Surrogate-model predictions

ytterbium(111)/hexagonal gallium nitride (0001)A junction; ML-r2SCAN+rVV10 (remark: this method failed a lab check: work of separation); work of separation: 3.21 J/m²
indium monoselenide (0001) [P63/mmc]/barium hexafluoronickelate(IV) (11-20) junction; ML-r2SCAN+rVV10; work of separation: 0.25 J/m²
Li2CeP2(0001)/ε-GaSe(0001) junction; ML-r2SCAN+rVV10; work of separation: 0.26 J/m²
strontium nitride bromide (0001)/thallium indium diselenide (100) junction; ML-r2SCAN+rVV10; work of separation: 0.61 J/m²
Fm-3m Ag(100) on I4/mcm Hf2Si(001); ML-r2SCAN+rVV10; work of separation: 3.3 J/m²
palladium(111)/tin tungstate (010) junction; ML-r2SCAN+rVV10 (remark: this method failed a lab check: work of separation); work of separation: 1.4 J/m²
tantalum carbide (100)/iridium triarsenide (100) junction; ML-r2SCAN+rVV10 (remark: this method failed a lab check: work of separation); work of separation: 1.14 J/m²
Immm LiC(011) on Cmcm CaSO4(010); ML-r2SCAN+rVV10; work of separation: 0.49 J/m²
Fd-3m TiW(111) [bcc (111)] on Pm-3m NiAl(110); ML-r2SCAN+rVV10; work of separation: 3.81 J/m²
chromium aluminum carbide (0001)/aluminum phosphide (100) junction; ML-r2SCAN+rVV10 (remark: this method failed a lab check: work of separation); work of separation: 3.28 J/m²
titanium trialuminide (001)/ruthenium diphosphide (101) junction; ML-r2SCAN+rVV10 (remark: this method failed a lab check: work of separation); work of separation: 3.75 J/m²
Ti4O5(101)/cesium azide (100) junction; ML-r2SCAN+rVV10 (remark: this method failed a lab check: work of separation); work of separation: 1.2 J/m²
Y3Ge5(001)/cadmium(10-10) junction; ML-r2SCAN+rVV10; work of separation: 1.33 J/m²
silver(III) oxide (010)/cubic hafnium oxide (111) junction; ML-r2SCAN+rVV10; work of separation: 1.5 J/m²
tetragonal zirconia(001)/Ba2ZnSb2(010) junction; ML-r2SCAN+rVV10; work of separation: 0.82 J/m²
calcium zirconate (100)/sodium chloride (100) junction; ML-r2SCAN+rVV10; work of separation: 0.49 J/m²
Fm-3m NbN(100) on P-3m1 BaMg2As2(10-11); ML-r2SCAN+rVV10 (remark: this method failed a lab check: work of separation); work of separation: 0.9 J/m²
Fd-3m LaNi2(111) on P3121 BeF2(10-10); ML-r2SCAN+rVV10 (remark: this method failed a lab check: work of separation); work of separation: 1.24 J/m²
R-3 ZnSnF6(01-12) on R-3c CaCO3(10-14); ML-r2SCAN+rVV10; work of separation: 0.69 J/m²
iron monoboride (110)/SrMg(100) junction; ML-r2SCAN+rVV10; work of separation: 2.42 J/m²
magnesium sulfide (100)/YCuO2(10-10) junction; ML-r2SCAN+rVV10; work of separation: 1.43 J/m²
copper tantalum sulfide (100)/rubidium trisulfide (010) junction; ML-r2SCAN+rVV10; work of separation: 0.94 J/m²
indium(101)/zinc telluride (111)B junction; ML-r2SCAN+rVV10 (remark: this method failed a lab check: work of separation); work of separation: 0.7 J/m²
Mo3Te4(10-11)/zinc(10-10) junction; ML-r2SCAN+rVV10; work of separation: 0.82 J/m²